Sr(001) on TiSi2(001) (C54 structure) by ML-r²SCAN+rVV10 -> interfacial distance 2.5 Å